Machine-learning estimates:

We ran ML-DFT (r2SCAN) on MnBaF6 (No. 166) and found that its hole density of states mass is 5 m_e.
When CAS2 (CaAl2Si2O8) (No. 2) is calculated with ML-DFT (r2SCAN), the cohesive energy is 6.4 eV/atom.
We ran ML-HSE06+SOC on the InAs0.9375Sb0.0625/In0.1875Ga0.8125As heterojunction, coherently strained to (001)-oriented GaAs and found that its estimated first layer's gap is 0.24 eV.
We ran ML-r²SCAN+rVV10 on P6222 NbGe2(10-10) on Fm-3m NaI(100) and found that its shortest distance across is 3.0 Å.
When Pt2Ru3Sr5O15 (No. 107) is calculated with ML-DFT (r2SCAN), the spin polarisation of current is -87 %.
When BaDyAgSe3 (Cmcm) is calculated with ML-hybrid DFT (HSE06), the electronic polarisability is 25 Å³ per formula unit.
We ran ML-DFT (r2SCAN) on Mg2WO7Se (No. 4) and found that its zero point energy is 73 meV/atom.
We ran ML-DFT (r2SCAN) on Ni3Ag2Sr (No. 191) and found that its universal anisotropy index is 0.12.
We ran ML-DFT (r2SCAN) on Au2InSn (P4/mmm) and found that its reflectance (dip in reflectance) is 79 %.
When a vacant aluminum site (Va_Al) in Al2Ag2Se3S (No. 5) (in the growth regime where the defect forms most readily) is calculated with ML-r²SCAN with HSE06 band edges (remark: further charges may be stable), the formation energy with Fermi level at valence band top (charge +2) is 1.9 eV.
We ran ML-DFT (r2SCAN) on Pd8Cr3 (No. 148) and found that its spin polarisation at Fermi level is 9 %.
When Cu3Ge6Te2As (No. 173) is calculated with ML-DFT (r2SCAN), the vibrational free energy (298 K) is -31 meV/atom.
When MnSb2Se4 (No. 12) is calculated with ML-r²SCAN+rVV10 and PBEsol+U, the highest polar longitudinal frequency is 228 cm-1.
When Nd2BiO2 (I4/mmm) is calculated with ML-DFT (r2SCAN) (remark: probably metallic, and in good metals electrons carry most of the heat), the minimum lattice thermal conductivity is 0.56 W/(m K).
We ran ML-hybrid DFT (HSE06) on PdOS (No. 12) and found that its estimated least direct gap with spin-orbit coupling is 1.7 eV.
When Ga7Li16Ge (No. 225) is calculated with ML-DFT (r2SCAN), the volume is 15 Å³ per atom.